{"compound": "In₂Mg₃S₇", "space_group": "P2₁/m, No. 11", "method": "ML-HSE06", "predicted band gap [eV]": 2.32}
{"compound": "ScHf₂O₆", "space_group": "P6̄2m, No. 189", "method": "ML-HSE06", "predicted band gap [eV]": 0.00}
{"compound": "TiPt₂O₆", "space_group": "P3̄1m, No. 162", "method": "ML-HSE06", "predicted band gap [eV]": 2.34}
{"compound": "Ra₂ZnPuO₆", "space_group": "P3m1, No. 156", "method": "ML-HSE06", "predicted band gap [eV]": 2.62}
{"compound": "SrZn6O7", "space_group": "R3", "method": "ML-HSE06", "predicted band gap [eV]": 2.67}
{"compound": "Cu₂Mn₃Sn(AsO₄)₆", "space_group": "P2₁, No. 4", "method": "ML-HSE06", "predicted band gap [eV]": 2.63}
{"compound": "Zn₆BPO₄N₄", "space_group": "C2, No. 5", "method": "ML-GW (G₀W₀@r2SCAN)", "predicted band gap [eV]": 3.54}
{"compound": "HfTi3Ge4O16", "space_group": "P21", "method": "ML-HSE06", "predicted band gap [eV]": 4.33}